formula; space group; system; method; result
AlSnSbTe2S2; P1; -; ML-r2SCAN+rVV10; direction-averaged phonon thermal conductivity of the isotopically pure crystal at 300 K from the Boltzmann transport equation with r2SCAN 1.1 W/m·K
Cs2InAlSe4; I-4; -; ML-r2SCAN+rVV10; direction-averaged phonon thermal conductivity of the isotopically pure crystal at 300 K from the Boltzmann transport equation with r2SCAN 0.6 W/m·K
Ba3Se2S; P-3m1, #164; at T = 300 K; ML-r2SCAN+rVV10; lattice contribution to thermal conductivity in the isotopically pure limit 5 W/m·K
Ag3Hg3I2ClO3; Cm, #8; -; ML-DFT-r2SCAN; direction-averaged phonon thermal conductivity of the isotopically pure crystal at 300 K from the Boltzmann transport equation with r2SCAN 0.4 W/m·K
Sr2ScAlO5; Ima2, #46; at T = 300 K; ML-DFT-r2SCAN; lattice contribution to thermal conductivity in the isotopically pure limit 3.0 W/m·K
BaThS3; Pnma, #62; temperature: 300; ML-DFT-r2SCAN; direction-averaged phonon thermal conductivity of the isotopically pure crystal at 300 K from the Boltzmann transport equation with r2SCAN 1.4 W/m·K
Hf3SnS8; R-3m, #166; at T = 300 K; ML-r2SCAN+rVV10; lattice contribution to thermal conductivity in the isotopically pure limit 7 W/m·K
barium digermanate; Pnma, #62; at T = 300 K; ML-DFT-r2SCAN; lattice contribution to thermal conductivity in the isotopically pure limit 2.9 W/m·K
Ga2GeSe; I-42d, #122; at T = 300 K; ML-DFT-r2SCAN; lattice contribution to thermal conductivity in the isotopically pure limit 10 W/m·K
Li2HfPo2O7; P4_2/mnm, #136; at T = 300 K; ML-DFT-r2SCAN; lattice contribution to thermal conductivity in the isotopically pure limit 2.3 W/m·K
FrRbLiAlP2; Ibam, #72; temperature: 300; ML-r2SCAN+rVV10; direction-averaged phonon thermal conductivity of the isotopically pure crystal at 300 K from the Boltzmann transport equation with r2SCAN 2.4 W/m·K
Ni2VO3(AsO4); Cm, #8; at T = 300 K; ML-r2SCAN+U; lattice contribution to thermal conductivity in the isotopically pure limit 4 W/m·K